Estimated by a model fitted to DFT

* silicon, In replacing a Si atom paired with Ti on the Si site: ML-HSE06 equilibrium binding energy at mid-gap 0.13 eV
* 4H-SiC, Cl on C's site next to interstitial Cl: surrogate HSE06 binding energy of the complex formed via Cl_C(0) + Cl_i(+1) → Cl_C–Cl_i(+1) 1.87 eV